# Machine-learning estimates for real and hypothetical materials (not calculations)

Task: estimate the ML-r2SCAN with HSE06's shift result for a-La–Sn–Mg–O (29.1 at.% La, 6.7 at.% Sn, 3.5 at.% Mg and 60.6 at.% O) (remark: a learned potential made the glass; this method failed a lab check).
Answer: estimated optical band gap (Tauc) 4.4 eV

Q: What does ML-r2SCAN with HSE06's shift give for a-Al–Y–La–O (33.2 at.% Al, 4.8 at.% Y, 2 at.% La and 60 at.% O) (remark: a learned potential made the glass; this method failed a lab check)?
A: The estimated optical band gap (Tauc) is 6.1 eV.

Task: estimate the ML-r2SCAN with HSE06's shift result for amorphous Sb5In83Te12 (remark: a learned potential made the glass; this method failed a lab check).
Answer: estimated optical band gap (Tauc) 0.6 eV

Task: estimate the ML-r2SCAN with HSE06's shift result for a-WSe (atomic ratio W:Se = 18:82) (remark: a learned potential made the glass; this method failed a lab check).
Answer: estimated optical band gap (Tauc) 1.5 eV

Q: What does ML-r2SCAN with HSE06's shift give for amorphous Ge27Sb7S26Se40 (remark: a learned potential made the glass; this method failed a lab check)?
A: The estimated optical band gap (Tauc) is 1.8 eV.

Q: What does ML-r2SCAN with HSE06's shift give for amorphous Si67Al33 oxynitride with 26% N (remark: a learned potential made the glass; this method failed a lab check)?
A: The estimated optical band gap (Tauc) is 5.7 eV.

Task: estimate the ML-r2SCAN with HSE06's shift result for a-Y–Hf–O (18.6 at.% Y, 17.9 at.% Hf and 63.6 at.% O) (remark: a learned potential made the glass; this method failed a lab check).
Answer: estimated optical band gap (Tauc) 5.5 eV

Q: What does ML-r2SCAN with HSE06's shift give for a-SiTeS (atomic ratio Si:Te:S = 19:61:20) (remark: a learned potential made the glass; this method failed a lab check)?
A: The estimated optical band gap (Tauc) is 0.8 eV.

Task: estimate the ML-r2SCAN with HSE06's shift result for a-GeSbSe (atomic ratio Ge:Sb:Se = 21:23:56) (remark: a learned potential made the glass; this method failed a lab check).
Answer: estimated optical band gap (Tauc) 1.2 eV

Task: estimate the ML-r2SCAN with HSE06's shift result for a-Ga–Hf–O (36.2 at.% Ga, 3.1 at.% Hf and 60.6 at.% O) (remark: a learned potential made the glass; this method failed a lab check).
Answer: estimated optical band gap (Tauc) 3.6 eV

Task: estimate the ML-r2SCAN with HSE06's shift result for amorphous Sn29Hf28Ga24Co19 oxide (remark: a learned potential made the glass; this method failed a lab check).
Answer: estimated optical band gap (Tauc) 3.6 eV

Q: What does ML-r2SCAN with HSE06's shift give for a-Ta–Al–O–N (21.1 at.% Ta, 15.2 at.% Al, 40.1 at.% O and 23.6 at.% N) (remark: a learned potential made the glass; this method failed a lab check)?
A: The estimated optical band gap (Tauc) is 3.5 eV.

Q: What does ML-r2SCAN with HSE06's shift give for amorphous Hf41Al38Si21 oxide (remark: a learned potential made the glass; this method failed a lab check)?
A: The estimated optical band gap (Tauc) is 5.9 eV.

Q: What does ML-r2SCAN with HSE06's shift give for a-Zr–Ge–O (17.7 at.% Zr, 15.7 at.% Ge and 66.7 at.% O) (remark: a learned potential made the glass; this method failed a lab check)?
A: The estimated optical band gap (Tauc) is 5.2 eV.

Task: estimate the ML-r2SCAN with HSE06's shift result for a-Se3S (remark: a learned potential made the glass; this method failed a lab check).
Answer: estimated optical band gap (Tauc) 1.6 eV

Q: What does ML-r2SCAN with HSE06's shift give for amorphous Hf49Ta30Ti21 oxide (remark: a learned potential made the glass; this method failed a lab check)?
A: The estimated optical band gap (Tauc) is 4.4 eV.

Q: What does ML-r2SCAN with HSE06's shift give for a-Ti–La–Y–B–O–N (20 at.% Ti, 11.8 at.% La, 4.9 at.% Y, 4.1 at.% B, 34.9 at.% O and 24.3 at.% N) (remark: a learned potential made the glass; this method failed a lab check)?
A: The estimated optical band gap (Tauc) is 3.3 eV.

Q: What does ML-r2SCAN with HSE06's shift give for a-Ga–Si–O (31.7 at.% Ga, 6.9 at.% Si and 61.4 at.% O) (remark: a learned potential made the glass; this method failed a lab check)?
A: The estimated optical band gap (Tauc) is 3.7 eV.

Task: estimate the ML-r2SCAN with HSE06's shift result for a-Si–Al–W–O–N (26.7 at.% Si, 8.4 at.% Al, 1.5 at.% W, 49.5 at.% O and 14 at.% N) (remark: a learned potential made the glass; this method failed a lab check).
Answer: estimated optical band gap (Tauc) 5.1 eV

Q: What does ML-r2SCAN with HSE06's shift give for a-AsTeSe (atomic ratio As:Te:Se = 37:18:45) (remark: a learned potential made the glass; this method failed a lab check)?
A: The estimated optical band gap (Tauc) is 1.2 eV.

Q: What does ML-r2SCAN with HSE06's shift give for amorphous Cr71Ta29 oxide (remark: a learned potential made the glass; this method failed a lab check)?
A: The estimated optical band gap (Tauc) is 3.8 eV.

Q: What does ML-r2SCAN with HSE06's shift give for a-GeSeS (atomic ratio Ge:Se:S = 31:31:38) (remark: a learned potential made the glass; this method failed a lab check)?
A: The estimated optical band gap (Tauc) is 1.9 eV.

Task: estimate the ML-r2SCAN with HSE06's shift result for amorphous Ga69Hf31 oxide (remark: a learned potential made the glass; this method failed a lab check).
Answer: estimated optical band gap (Tauc) 4.3 eV

Task: estimate the ML-r2SCAN with HSE06's shift result for a-MgTeS (atomic ratio Mg:Te:S = 20:18:62) (remark: a learned potential made the glass; this method failed a lab check).
Answer: estimated optical band gap (Tauc) 1.5 eV